{"formula": "Ag2AuS4Sb", "sg": "Pmn2_1, #31", "case": "Ba_Au", "xc": "ML-hybrid DFT (HSE06)", "remark": "further charges may be stable", "(+/0) defect level above the top of the valence band [eV]": 1.19}
{"formula": "lithium cyanamide (Li2CN2)", "sg": "I4/mmm, #139", "case": "O_N", "xc": "ML-r2SCAN with HSE06 band edges", "remark": "further charges may be stable", "(+/0) defect level above the top of the valence band [eV]": 3.02}
{"formula": "C19H20O", "sg": "Cmc21", "case": "Cl on O's site", "xc": "ML-r2SCAN+rVV10 with HSE06 band edges", "remark": "further charges may be stable", "(+/0) defect level above the top of the valence band [eV]": 0.88}
{"formula": "Ag2In2Se3S", "sg": "C2", "case": "Pr on Ag's site", "xc": "ML-r2SCAN+rVV10 with HSE06 band edges", "remark": "further charges may be stable; 4f levels left out", "(+/0) defect level above the top of the valence band [eV]": 1.12}
{"formula": "strontium cyanamide (SrCN2)", "sg": "R-3m, #166", "case": "S_N", "xc": "ML-r2SCAN with HSE06 band edges", "remark": "further charges may be stable", "(+/0) defect level above the top of the valence band [eV]": 2.58}
{"formula": "lanthanum oxyselenide (La2O2Se)", "sg": "P-3m1, #164", "case": "Zr_La", "xc": "ML-hybrid DFT (HSE06)", "remark": "further charges may be stable", "(+/0) defect level above the top of the valence band [eV]": 2.96}
{"formula": "O4Sr2Zr", "sg": "Pbam, #55", "case": "Zr_i", "xc": "ML-DD-RSH-CAM", "remark": "further charges may be stable", "(+/0) defect level above the top of the valence band [eV]": 6.03}
{"formula": "Mg2PoSe", "sg": "P-4m2, #115", "case": "Se_Mg", "xc": "ML-hybrid DFT (HSE06)", "remark": "further charges may be stable", "(+/0) defect level above the top of the valence band [eV]": 0.41}
{"formula": "CuBe2InS4", "sg": "I-42m", "case": "Al on Be's site", "xc": "ML-hybrid DFT (HSE06)", "remark": "further charges may be stable", "(+/0) defect level above the top of the valence band [eV]": 2.65}
{"formula": "ScAlSb2", "sg": "Pmc21", "case": "Al vacancy", "xc": "ML-r2SCAN with HSE06 band edges", "remark": "further charges may be stable", "(+/0) defect level above the top of the valence band [eV]": 0.24}
{"formula": "Cd4TeSeS2", "sg": "I-42m", "case": "Ni on Cd's site", "xc": "ML-r2SCAN+rVV10 with HSE06 band edges", "remark": "further charges may be stable", "(+/0) defect level above the top of the valence band [eV]": 0.20}
{"formula": "Cu2BeSnSe4", "sg": "I-4", "case": "Sb on Sn's site", "xc": "ML-r2SCAN with HSE06 band edges", "remark": "further charges may be stable", "(+/0) defect level above the top of the valence band [eV]": 0.59}
{"formula": "GeSi3", "sg": "Pna21", "case": "interstitial Ge", "xc": "ML-r2SCAN with HSE06 band edges", "remark": "further charges may be stable", "(+/0) defect level above the top of the valence band [eV]": 0.58}
{"formula": "zirconium tetrafluoride (ZrF4)", "sg": "P2_1/c, #14", "case": "H_i", "xc": "ML-DD-RSH-CAM", "remark": "further charges may be stable", "(+/0) defect level above the top of the valence band [eV]": 8.53}
{"formula": "sodium selenide (Na2Se)", "sg": "Fm-3m, #225", "case": "I_Se", "xc": "ML-r2SCAN+rVV10 with HSE06 band edges", "remark": "further charges may be stable", "(+/0) defect level above the top of the valence band [eV]": 2.96}
{"formula": "Hf2N2O", "sg": "I4/mmm, #139", "case": "Nb_Hf", "xc": "ML-hybrid DFT (HSE06)", "remark": "further charges may be stable", "(+/0) defect level above the top of the valence band [eV]": 2.46}
{"formula": "calcium zirconium sulfide (CaZrS3)", "sg": "Pnma, #62", "case": "Nb_Zr", "xc": "ML-DD-RSH-CAM", "remark": "further charges may be stable", "(+/0) defect level above the top of the valence band [eV]": 1.33}
{"formula": "RbGaCr2O8", "sg": "C2/m", "case": "C on O's site", "xc": "ML-r2SCAN with HSE06 band edges", "remark": "further charges may be stable", "(+/0) defect level above the top of the valence band [eV]": 2.87}
{"formula": "MgO2Zn", "sg": "P3m1, #156", "case": "Nb_O", "xc": "ML-hybrid DFT (HSE06)", "remark": "further charges may be stable", "(+/0) defect level above the top of the valence band [eV]": 2.59}
{"formula": "CdCu2S2SnTe2", "sg": "C2, #5", "case": "In_Cd", "xc": "ML-r2SCAN with HSE06 band edges", "remark": "further charges may be stable", "(+/0) defect level above the top of the valence band [eV]": 0.79}
{"formula": "tantala (Ta2O5)", "sg": "P4_2/mmc, #131", "case": "N_Ta", "xc": "ML-r2SCAN with HSE06 band edges", "remark": "further charges may be stable", "(+/0) defect level above the top of the valence band [eV]": 1.07}
{"formula": "P4Si2Sn", "sg": "I-42m, #121", "case": "Si_i", "xc": "ML-hybrid DFT (HSE06)", "remark": "further charges may be stable", "(+/0) defect level above the top of the valence band [eV]": 0.82}
{"formula": "Mg4Nb2O9", "sg": "P-3c1, #165", "case": "O_i", "xc": "ML-r2SCAN with HSE06 band edges", "remark": "further charges may be stable", "(+/0) defect level above the top of the valence band [eV]": 1.11}
{"formula": "melilite-type Ba2Ge2O7Zn", "case": "Mn_Zn", "xc": "ML-DD-RSH-CAM", "remark": "further charges may be stable", "(+/0) defect level above the top of the valence band [eV]": 3.29}
{"formula": "HNRa2", "sg": "P-3m1, #164", "case": "Ge_N", "xc": "ML-r2SCAN with HSE06 band edges", "remark": "further charges may be stable", "(+/0) defect level above the top of the valence band [eV]": 0.92}
{"formula": "silver aluminium selenide (AgAlSe2)", "sg": "I-42d, #122", "case": "Br_Se", "xc": "ML-r2SCAN with HSE06 band edges", "remark": "further charges may be stable", "(+/0) defect level above the top of the valence band [eV]": 2.28}
{"formula": "CdMgTe2", "sg": "R3m, #160", "case": "Al_Mg", "xc": "ML-r2SCAN+rVV10 with HSE06 band edges", "remark": "further charges may be stable", "(+/0) defect level above the top of the valence band [eV]": 2.19}
{"formula": "Al4Ba3O9", "sg": "P-1, #2", "case": "Zn_Al", "xc": "ML-hybrid DFT (HSE06)", "remark": "further charges may be stable", "(+/0) defect level above the top of the valence band [eV]": 0.38}
{"formula": "AlGaO4Zn", "sg": "R3m, #160", "case": "F_O", "xc": "ML-DD-RSH-CAM", "remark": "further charges may be stable", "(+/0) defect level above the top of the valence band [eV]": 6.25}
{"formula": "BaCaGeO4", "sg": "Pnma", "case": "La on Ca's site", "xc": "ML-r2SCAN with HSE06 band edges", "remark": "further charges may be stable", "(+/0) defect level above the top of the valence band [eV]": 4.97}
{"formula": "silver selenite (Ag2SeO3)", "sg": "P2_1/c, #14", "case": "N_O", "xc": "ML-hybrid DFT (HSE06)", "remark": "further charges may be stable", "(+/0) defect level above the top of the valence band [eV]": 0.51}
{"formula": "Ba2O6RhTa", "sg": "I4/m, #87", "case": "V_O", "xc": "ML-r2SCAN with HSE06 band edges", "remark": "further charges may be stable", "(+/0) defect level above the top of the valence band [eV]": 1.63}